These calculated values have been blurred a little, so none is exact

Formula	Space group	System	Method	Remark	Result
baddeleyite-type HfO2	-	La on Hf's site next to Sr on Hf's site	approximate HSE06	the host may rearrange around La_Hf–Sr_Hf(0); the host may rearrange around Sr_Hf(0)	binding energy for all-neutral constituents 0.6 eV
corundum (Al2O3)	-	nearest-neighbor pair of substitutional Y on the Al sublattice and a Hf atom occupying an Al site	approximate HSE06	some electrons of Hf_Al–Y_Al(-3) may be the host's own; some electrons of Hf_Al(-2) may be the host's own	binding energy with the Fermi level at the conduction band's bottom 1.15 eV
wurtzite AlN	-	O_N-Zn_Al pair	approximate HSE06	at or just beyond a band edge in HSE06	energy of the 0/-2 transition above the valence band top 5.09 eV
C	Fd-3m	complex of S replacing a C atom and Si in place of one C atom	approximate HSE06	-	+1/0 level relative to the VBM 3.77 eV
HfZrO4	Pc	1NN complex of Sr substituting for Hf with a single Al atom replacing Zr, an ordered alloy	approximate HSE06	-	binding energy (Fermi level at mid-gap) 0.36 eV
wurtzite GaN	P63mc	first-neighbour pair formed by substitutional As on the N site and substitutional Al on the Ga site	approximate HSE06	-	binding energy (positive if they attract) (Fermi level at the conduction band's bottom) -0.5 eV
In2O3	Ia-3	Si_In with a neighbouring V_In with charge -2, bixbyite	approximate HSE06	-	hopping barrier for long-range diffusion (in all three dimensions) 2.11 eV
monoclinic ZrO2	-	Cl_O-Y_Zr pair	approximate HSE06	the host may rearrange around Cl_O(+3); the host may rearrange around Y_Zr(+1)	binding energy (positive if they attract) (Fermi level at the host's own trapped hole's level) 0.93 eV
diamond cubic Si	Fd-3m	interstitial F next to interstitial H	approximate HSE06	-	binding energy (positive if they attract) (F_i(+1) + H_i(-1) → F_i–H_i(0)) 1.51 eV
anatase TiO2	I41/amd	Al on Ti's site next to Y on Ti's site	approximate HSE06	-	binding energy for all-neutral constituents 1.03 eV
monoclinic Ga2O3	-	F in place of one O atom next to S substituting for O	approximate HSE06	-	energy of the +3/+1 transition above the valence band top 1.12 eV
2H-WSe2	P63/mmc	substitutional Cl on the Se site with the H_i defect as its nearest neighbour	approximate HSE06	-	pair binding energy (Cl_Se(0) + H_i(0) + e⁻ → Cl_Se–H_i(-1)) 0.88 eV
germanium	-	vacancy of Ge next to interstitial O	approximate HSE06	-	-1/-2 ionization level above the VBM 0.37 eV
4H-SiC	P63mc	C on Si's site next to Ti on Si's site	approximate HSE06	-	charge-neutral pair binding energy 0.43 eV
cubic BN	-	Mg_B-V_B pair	approximate HSE06	Mg_B–v_B(-4) may not be converged; Mg_B–v_B can rearrange into a lower defect	transition level above valence band (-3/-4) 4.75 eV
2H-MoS2	-	O at a site normally held by S directly beside the O-on-S substitution	approximate HSE06	-	complex binding energy with E_F at the conduction band's bottom 0.29 eV
rock-salt MgO	-	N_O substitutional defect paired with one Na atom in place of a host Mg atom at nearest-neighbour distance	approximate HSE06	-	complex binding energy, N_O(+3) + Na_Mg(0) → N_O–Na_Mg(+3) 2.05 eV
β-Si3N4	-	V_Si defect directly beside one O atom in an interstitial position	approximate HSE06	v_Si–O_i(-4) may not be converged; v_Si–O_i can rearrange into a lower defect	transition level above valence band (-3/-4) 3.76 eV
cuprite Cu2O	-	interstitial Ge carrying total charge +2	approximate HSE06	-	kinetic barrier to long-range diffusion (in all three dimensions) 0.45 eV
crystalline InGaZnO4, with Ga and Zn ordered in rows	-	F_O-N_O pair	approximate HSE06	-	(+1/0) level measured from the valence band maximum 1.6 eV
zinc-blende AlAs	-	mobile interstitial Li, q = +1	approximate r2SCAN	-	migration enthalpy (in all three dimensions) 0.56 eV
ZnTe	F-43m	Ni migration by the interstitial mechanism, zinc-blende, charge 0	approximate HSE06	-	kinetic barrier to long-range diffusion (in all three dimensions) 1 eV
C-type Y2O3	-	Si on Y's site next to Si on Y's site	approximate HSE06	the host may rearrange around Si_Y–Si_Y(-2)	binding energy of the complex formed via Si_Y(-1) + Si_Y(-1) → Si_Y–Si_Y(-2) 1.01 eV
rutile SnO2	-	Zn in place of one Sn atom beside a Nb atom occupying a Sn site	approximate HSE06	-	fixed-charge binding energy (q = -1) 1.24 eV